ML-r2SCAN predicts that Sr4Ta2O9 (space group P-3c1) has an average electron effective mass of 0.77 mₑ.

ML-r²SCAN+rVV10 predicts that NaHg2AcS4 (space group P2/m) has an average electron effective mass of 0.43 mₑ.

ML-r²SCAN+rVV10 gives pyridine iodine monochloride (space group P-1) an average electron effective mass of 3.8 mₑ.

ML-r²SCAN+rVV10 predicts that CsLi2TcCl8 (space group P2/m) has an average electron effective mass of 2.76 mₑ.

ML-r²SCAN+rVV10 predicts that H27C14Se3N3O14 (space group Cc) has an average electron effective mass of 11.0 mₑ.

ML-r2SCAN gives CuBi2Ta2O9 (space group Cmc21) an average electron effective mass of 5.3 mₑ.

ML-r²SCAN+rVV10 gives NaSO2·H2O (space group P21/c) an average electron effective mass of 4.6 mₑ.

ML-r2SCAN predicts that SrMg2(AsO4)2 (space group P-3) has an average electron effective mass of 0.50 mₑ.

ML-r²SCAN+U+rVV10 predicts that TlMnSbCl6 (space group P312) has an average electron effective mass of 1.29 mₑ.

ML-r²SCAN+rVV10 predicts that CaMg7S8 (space group R-3m) has an average electron effective mass of 0.46 mₑ.

ML-r2SCAN predicts that CdInCrTe4 (space group Imma) has an average electron effective mass of 0.51 mₑ.

ML-r²SCAN+rVV10 gives KC2O4S5·2H2O (space group P1) an average electron effective mass of 7.2 mₑ.

ML-r2SCAN predicts that BaRuF5 (space group C2/c) has an average electron effective mass of 19.1 mₑ.

ML-r²SCAN, without spin-orbit coupling, over all directions gives Zn2OCl2 (space group Ibam) an average electron effective mass of 0.36 mₑ.

ML-r²SCAN+rVV10 gives C22H4F10N4O2 (space group P-1) an average electron effective mass of 4.2 mₑ.

ML-r²SCAN+rVV10 gives Sb6Se2S4O3 (space group Ibam) an average electron effective mass of 0.42 mₑ.

ML-r²SCAN+rVV10 gives HfSnO4 (space group P2/c) an average electron effective mass of 0.48 mₑ.

ML-r²SCAN+rVV10 gives RbCsCdCl4 (space group I4mm) an average electron effective mass of 0.50 mₑ.

ML-r²SCAN+rVV10 predicts that LiSm2YTe5 (space group Immm) has an average electron effective mass of 0.40 mₑ.

ML-r2SCAN gives BaTi2SnO6 (space group Amm2) an average electron effective mass of 1.23 mₑ.

ML-r2SCAN gives Ag2BaCr2O8 (space group R-3m) an average electron effective mass of 4.0 mₑ.

ML-r2SCAN gives Mg5Sn2Ge3P10 (space group P-4m2) an average electron effective mass of 0.220 mₑ.

ML-r²SCAN+rVV10 gives C16H16INO2S2 (space group Pc) an average electron effective mass of 7.0 mₑ.

ML-r2SCAN gives Cs2RbPO4 (space group P21/m) an average electron effective mass of 0.45 mₑ.

ML-r2SCAN gives Ba2PdTiO6 (space group Fm-3m) an average electron effective mass of 0.42 mₑ.

ML-r2SCAN predicts that Al15Zn2Cu3MoO32 (space group P21/c) has an average electron effective mass of 8.1 mₑ.

ML-r²SCAN+U predicts that titanium(III) phosphate (space group P63) has an average electron effective mass of 7.9 mₑ.

ML-r2SCAN gives SrWON2 (space group Amm2) an average electron effective mass of 0.49 mₑ.

ML-r²SCAN+rVV10 gives Cs2Ba2I5F (space group Amm2) an average electron effective mass of 0.55 mₑ.

ML-r2SCAN gives barium aluminum niobate (space group Fm-3m) an average electron effective mass of 1.30 mₑ.

ML-r²SCAN+rVV10 predicts that C12H15N7O2 (space group P21/m) has an average electron effective mass of 5.9 mₑ.

ML-r²SCAN+rVV10 gives Sm(CH2SO3)3·2H2O (space group P-1) an average electron effective mass of 10.0 mₑ.